ML-r2SCAN gives GaFe₂Au₃ in P4₂/mmc, #131 an isochoric specific heat capacity (298 K) of 0.187 J/g·K.
ML-r2SCAN+U gives Sr6CoTe2O12 in P21/c an isochoric specific heat capacity (298 K) of 0.420 J/g·K.